A fitted model's guesses for known or invented materials

Formula & Symmetry & Functional & Shear modulus [GPa] \\
\hline
Hf1 Sc2 Zn1 & #225 & ML-r2SCAN & 43.7 \\
Bi2 Se4 Zn1 & #156 & ML-r2SCAN & 13.8 \\
Y2Cu4GaAl3 & P-4m2 & ML-r2SCAN & 41.8 \\
Ca3 N4 O2 Si3 & #12 & ML-r2SCAN & 83 \\